Machine-learning estimates, not calculations

With ML-estimated r2SCAN, we obtain for In_i diffusion in 3C-silicon carbide (F-43m, No. 216) (+1 charge state) a migration barrier of 2.43 eV.